Estimates from a network trained on simulations for known or invented materials (not calculations)

With ML-DFT-r2SCAN, we obtain for PtRb₂F₆ in P-3m1 an optical dielectric constant of 2.40.
Calculations on Sn₂TcBa₃O₉ in P-3m1 with ML-r²SCAN+U and HSE06 yield an optical dielectric constant of 4.66.
With ML-DFT-HSE06, we obtain for WCoY₂O₆ in P2₁/c an optical dielectric constant of 4.99.
With ML-r²SCAN and HSE06, we obtain for CdLa2Zn2O6 in I4/mmm an optical dielectric constant of 4.48.
Calculations on K2TlBi2F10 in P4/m with ML-DFT-HSE06 yield an optical dielectric constant of 2.75.
Calculations on ZnCN₂ in I-42d with ML-DFT-r2SCAN yield an electronic part of the relative permittivity at the r²SCAN level of 3.48.
With ML-DFT-r2SCAN, we obtain for CaRb₆Cl₈ in Fm-3m an electronic part of the relative permittivity at the r²SCAN level of 2.21.
With ML-r²SCAN+U and HSE06, we obtain for NaYTiWO6 in P21 an optical dielectric constant of 6.02.
Calculations on Sr2OF2 in P-3m1 with ML-r²SCAN0 yield an optical dielectric constant of 2.46.
With ML-DFT-r2SCAN, we obtain for AlScYLaO₆ in Pc an optical dielectric constant of 4.32.
With ML-DFT-HSE06, we obtain for Na4MgCo3O8 in P1 an optical dielectric constant of 4.63.
With ML-r²SCAN+U and HSE06, we obtain for Mn₂HgCuO₆ in P-1 an optical dielectric constant of 5.91.
With ML-DFT-HSE06, we obtain for La3Mn3Al4W2O22 in Cc an optical dielectric constant of 4.58.
Calculations on Sn₄SrO₉ in P4/n with ML-PBEsol+U yield an optical dielectric constant of 3.91.
Calculations on VBr₂·H₂O in Pna2₁ with ML-DFT-HSE06 yield an optical dielectric constant of 3.36.
With ML-DFT-HSE06, we obtain for Pd₂MnO₆ in Pbca an optical dielectric constant of 10.1.